# A fitted model's guesses for possibly hypothetical materials

ML-r²SCAN run on ThCo₉Si₂(110) slab [I4₁/amd] finished: adsorption energy E_ads of O at the r2SCAN level = -1.99 eV
ML-r²SCAN+rVV10 run on copper iron disulfide(001) slab [P4̄m2] finished: E_vac − E_VBM = 5.47 eV
ML-r²SCAN run on KBC₃F₅ [P2₁/c] finished: formation energy from the elements = -1.87 eV atom⁻¹
ML-r²SCAN run on CuIn5Zr2(BO3)8 [R-3], (0001) surface finished: E_vac − E_VBM = 4.63 eV
ML-HSE run on TaO2F [C2/c], (031) surface, from the bulk band edges finished: E_vac − E_VBM = 10.29 eV
ML-r²SCAN run on interface between crystalline ScTa and a-HfO₂, interfacial oxygen 4.5 nm⁻² (remark: a learned potential made the glass; this method failed a lab check) finished: eWF = 3.51 eV
ML-r²SCAN run on MgAl₆Ag [I4/mmm] finished: B0 = 81 GPa
ML-r²SCAN run on holmium dititanate [P2] finished: B0 = 177 GPa
ML-r²SCAN+rVV10 run on Y₂SnSe₄(201) slab [P2₁] finished: E_vac − E_VBM = 5.11 eV
ML-r²SCAN run on Pt3B [Imm2] finished: predicted E_gap = 0.00 eV
ML-r²SCAN+rVV10 with HSE06 band edges run on P-4m2 AlGaAs2(001) [zincblende (100)] on F-43m InP(110) finished: valence band offset Ev(AlGaAs₂) − Ev(InP) = 0.24 eV
ML-r²SCAN with HSE06 band edges run on β-Ga₂O₃ (001) with a RhSi overlayer (remark: this method failed a lab check) finished: electron Schottky barrier = 0.51 eV
ML-r²SCAN+rVV10 run on amorphous Hf–As–S (27 at.% Hf, 34 at.% As and 39 at.% S) (remark: a learned potential made the glass) finished: density (d) = 6.84 g/cm3
ML-r²SCAN+rVV10 with HSE06 band edges run on ZrC (100) contact to 1L GeS (remark: this method failed a lab check) finished: electron Schottky barrier = 1.21 eV
ML-r²SCAN+rVV10 run on amorphous Si47Al45Sr8 oxide (remark: a learned potential made the glass) finished: energy of formation from the elements = -3.10 eV atom⁻¹
ML-r²SCAN run on TmMg₇B₁₆ [P6/mmm] finished: average linear thermal expansion coefficient at 300 K = 8.4 ×10⁻⁶ K⁻¹
an ML model of a dielectric-dependent hybrid+SOC run on Ba₀.₅Pb₀.₅Hf₀.₂₅Ge₀.₇₅O₃/BaTiO₃ heterojunction on KTaO₃(001) (remark: this method failed a lab check) finished: conduction band offset Ec(BaTiO₃) − Ec(Ba₀.₅Pb₀.₅Hf₀.₂₅Ge₀.₇₅O₃) = -0.28 eV
ML-r²SCAN+rVV10 with HSE06 band edges run on interface between Ni (111) and Li₃PO₄ (110) finished: electron Schottky barrier = 4.69 eV
ML-r²SCAN run on Sc₂Ta₁₅Ge₃C₅ [C2/m] finished: formation energy from the elements = -0.51 eV atom⁻¹
ML-r²SCAN run on Ca₂IrPdN(211) slab [P4/mmm] finished: surface energy per unit area = 1.11 J/m²
ML-r²SCAN run on Ca₂NiPt₄Ge₃ [P4̄m2] finished: predicted E_gap = 0.00 eV
ML-r²SCAN run on BeGaBO₄ [R3̄], neutral vacant O site (VO), O-rich finished: ΔEf = 5.32 eV
ML-r²SCAN+rVV10 run on Ba₂ZrO₄(110) slab [Pbam] finished: surface energy per unit area = 0.85 J/m²
ML-r²SCAN run on Ca2Co5GaB2 [P4/mbm] finished: plasma energy = 2.41 eV
ML-r²SCAN+U run on RbCoMo₂O₈ [C2/c] finished: effective mass of holes = 8.5 m_0
ML-r²SCAN with HSE06 band edges run on Cd₂SiGeP₄ [I4̄], Sb incorporated on the Ge sublattice (SbGe) (remark: further charges may be stable) finished: (+/0) level relative to the valence band maximum = 1.57 eV
an ML model of a dielectric-dependent hybrid+SOC run on SrSnO₃/SrHfO₃ heterojunction on SrSn₀.₇₅Ti₀.₂₅O₃(001) (remark: this method failed a lab check) finished: valence band offset Ev(SrSnO₃) − Ev(SrHfO₃) = -0.23 eV
ML-PBEsol+SOC run on Ac₂InTe [P6₃/m] finished: electron-phonon resistivity at 300 K = 86 μΩ cm
ML-r²SCAN+rVV10 with HSE06 band edges run on orthorhombic GeF₂ (101)/cubic BaS (100) heterojunction finished: valence band offset Ev(GeF₂) − Ev(BaS) = -1.23 eV
ML-r²SCAN+rVV10 run on FrLaHgSe3 [Cmcm] finished: effective mass of holes = 1.09 m_0
an ML model of a dielectric-dependent hybrid+SOC run on KTaO₃/SrSn₀.₇₅Hf₀.₂₅O₃ heterojunction on YLuO₃(001) (remark: this method failed a lab check) finished: valence band offset Ev(KTaO₃) − Ev(SrHf₀.₂₅Sn₀.₇₅O₃) = 0.51 eV
ML-r²SCAN+rVV10 run on monolayer InSe on TaN(110) finished: energy per unit area to separate the interface into unrelaxed slabs = 4.00 J/m²